# Neural-network predictions for known or invented materials (not first-principles results)

compound, symmetry, system, method, work function [eV]
orthorhombic Ti3RhC, No. 74, (001) surface plane, ML-r2SCAN, 3.17